Machine-learning estimates, not calculations

estimated HSE06 run on B1 MgO, S on O's site next to Sn on Mg's site (remark: shallow levels aren't counted) finished: transition level above valence band (+2/0) = 4.48 eV
estimated r2SCAN run on rhombohedral LiTaO3, Co_i with charge +1 finished: migration barrier = 1.37 eV
estimated HSE06 run on ZnTe, interstitially diffusing Pd in charge state +1, zinc-blende finished: migration barrier = 0.26 eV
estimated HSE06 run on rutile SnO2 [P42/mnm], Co interstitial directly beside an interstitial Cl atom finished: charge-neutral pair binding energy = -0.03 eV
estimated HSE06 run on α-quartz SiO2, nearest-neighbor pair of a Cu interstitial and a Be_Si substitution (remark: shallow levels aren't counted) finished: depth of the 0/-1 level below the CBM = 5.04 eV
estimated HSE06 run on α-Al2O3, complex of a calcium atom occupying an aluminum site and a tellurium atom occupying an oxygen site finished: binding energy for Ca_Al(0) + Te_O(+2) → Ca_Al–Te_O(+2) = 2.42 eV
surrogate HSE06 run on m-HfO2, Br on O's site next to S on O's site (remark: shallow levels aren't counted) finished: +1/-1 level relative to the VBM = 5.14 eV
ML-predicted HSE06 run on c-In2O3, Ca on the In sublattice next to the S-on-O substitution finished: binding energy (positive if they attract) (Ca_In(-1) + S_O(+4) → Ca_In–S_O(+3)) = 2.25 eV